Machine-learning estimates, not calculations

Formula & Method & Remark & Ideal work of separation [J/m²] \\
\hline
WS2(0001)/BaTe3(101) stack & ML-predicted r2SCAN+rVV10 & - & 0.26 \\
Pm-3m Ni3Si(110) on Fm-3m LuS(100) & ML-predicted r2SCAN+rVV10 & - & 2.73 \\
Ti6O(0001)/HoTl(111) stack & ML-predicted r2SCAN+rVV10 & - & 3.02 \\
Mg(0001)/Sn-terminated Zr2SnC(0001) & ML-predicted r2SCAN+rVV10 & this method has passed no lab check, and failed one on pairs that react & 1.77 \\